# Properties predicted by machine learning for possibly hypothetical materials (not calculations)

With ML-r²SCAN+U+rVV10, we obtain for IrMn₃O₈ (space group R3̄m) (for T = 300 K) a median MFP of heat-carrying phonons of 111 nm.
Calculations on P3N5 (space group C2/c) with ML-r²SCAN shifted to the HSE06 gap yield an E_onset (direct absorption, α = 1/μm) of 5.30 eV.
Calculations on Sr2RhZrN6 (space group Fm-3m) with ML-r2SCAN meta-GGA yield an absorption cross section per unit volume of a small sphere in water from 700 to 1350 nm of 8.9 μm²/μm³.
With ML-r2SCAN meta-GGA, we obtain for IrHf₄ (space group P2₁/m) a θ_Debye of 222 K.
With ML-r2SCAN meta-GGA, we obtain for AlZnLi₄ (space group P3̄m1) an electronic density of states at the Fermi level N(EF) of 0.266 per eV per atom.
With ML-r²SCAN+rVV10, we obtain for cubic BeS(110) with a cubic Ar(111) overlayer a shortest interatomic distance across the interface of 3.64 angstrom.
Calculations on amorphous Zn47Pt36W17 oxide with ML-r²SCAN+rVV10 (remark: a learned potential made the glass) yield an average cation coordination number of 4.72.
Calculations on InBiSr₂Se₅ (space group Cmc2₁) with ML-r²SCAN+rVV10 and r²SCAN yield a polaronic hole mass of 0.95 m_e.
With ML-r2SCAN meta-GGA, we obtain for CoNb₂B₃ (space group Fmmm) a Re εr at 633 nm wavelength of 5.7.
With ML-r2SCAN meta-GGA, we obtain for Sc2Pt9Bi (space group P4/mmm) an unscreened intraband plasma energy of 2.85 eV.
Calculations on ordered ScSi₀.₅Ge₀.₅Ni₂ (space group P2) with ML-r2SCAN meta-GGA yield a spectral extent of optical hyperbolicity of 0.000 eV.
Calculations on Lu₆Cu₆Zr (space group Immm) with ML-r2SCAN meta-GGA yield a reflectivity (550 nm) of 52.9 %.
Calculations on BiSn₂Cd (space group P2₁/m) with ML-r²SCAN+rVV10 yield an absorption cross section per unit volume of a small sphere in water from 400 to 700 nm of 8.08 μm²/μm³.
Calculations on PtHfAs (space group P6̄2m) with ML-r2SCAN meta-GGA yield a mean ε2 over 800–2500 nm (interband only, no Drude term) of 25.9.
Calculations on In₆Sr₂Si₃ (space group P6̄2m) with ML-r2SCAN meta-GGA yield an average elastic wave velocity vm of 1.87 km s⁻¹.
Calculations on NaRuW2O8 (space group P2/c) with ML-r2SCAN meta-GGA yield a predicted Eg (direct) of 0.49 eV.
With ML-r2SCAN meta-GGA, we obtain for YV3Si2P3 (space group R-3m) a ρλ along the worst axis of 40.8 ×10⁻¹⁶ Ω m².
Calculations on MnSnO₃ (space group P3̄m1) with ML-r2SCAN meta-GGA yield a V/N of 12.1 Å³ per atom.
With ML-r²SCAN+rVV10, we obtain for PbCaS₂ (space group I4₁/amd) a predicted ∂Eg/∂(ln V) of 3.05 eV.
With ML-r²SCAN+rVV10, we obtain for Ba₂Ge₂Sb (space group P4/mbm) an atomization energy per atom with SOC of 3.77 eV/atom.
Calculations on Ac4S3Se3 (space group Cm) with ML-r²SCAN+rVV10 and r²SCAN yield an effective mass of the electron polaron of 0.93 m_e.
With ML-r2SCAN meta-GGA, we obtain for BaCu2O2 (space group I41/amd) an elastic stiffness C66 of 17.8 GPa.
Calculations on Mg2SnO4 (space group R-3) with ML-r²SCAN+rVV10 yield a net magnetic moment μ of 0.000 μB per atom.
Calculations on Au₆Ni₃In₉Zr (space group C2/m) with ML-r2SCAN meta-GGA yield a bulk modulus of 96 GPa.
With ML-r2SCAN meta-GGA, we obtain for F₃Rh₄W (space group R3̄m) a minimum plasma frequency of 0.70 eV.
With ML-r²SCAN+rVV10, we obtain for RhCa₂P (space group R3m) an energy of cohesion of 4.28 eV/atom.
Calculations on CaBaIr6 (space group Pm-3) with ML-r2SCAN meta-GGA yield a lowest plasmon energy ħω_pl of 13.1 eV.
With ML-r²SCAN+rVV10, we obtain for AsSe (space group Fm3̄m) a mass-specific isochoric heat capacity at 298 K of 0.324 J/g·K.
With ML-r2SCAN meta-GGA, we obtain for Ta₃Y₁₂Sb₉C₅ (space group I4̄) an elastic stiffness C12 of 44 GPa.
Calculations on Ba2Ni4AgSi (space group P-3m1) with ML-r2SCAN meta-GGA yield a predicted band gap with SOC of 0.00 eV.
With ML-r²SCANh, of the electrons alone, at long wavelengths, we obtain for GdNa₃O₃ (space group Pm3̄m) a refractive index n of 1.74.
Calculations on CuInTeS (space group I212121) with ML-r2SCAN meta-GGA yield an ionic dielectric constant ε_ion of 3.06.